Estimated by a model fitted to DFT

monoclinic HfO2, W-on-Hf substitution and an interstitial Li atom side by side by ML-estimated HSE06 -> fixed-charge binding energy for W_Hf(-1) + Li_i(+1) → W_Hf–Li_i(0) 0.55 eV
4H-SiC, nearest-neighbour pair of one I atom in place of a host C atom and one Ga atom in place of a host Si atom by ML-predicted HSE06 -> association energy for Ga_Si(-1) + I_C(+1) → Ga_Si–I_C(0) 1.12 eV
wurtzite GaN (space group P63mc), O at a N site paired with interstitial Ga by estimated HSE06 -> fixed-charge binding energy for O_N(+1) + Ga_i(+1) + e⁻ → O_N–Ga_i(+1) 0.4 eV
θ-Al2O3, N atom at an interstitial site in the +1 charge state by surrogate r2SCAN -> migration barrier 1.54 eV